| compound | symmetry | case | theory | E_f [eV] |
|---|---|---|---|---|
| Pr₂MgPdO₆ | P2₁/c | neutral O vacancy defect, O-rich | ML-DFT-r2SCAN | 3.06 |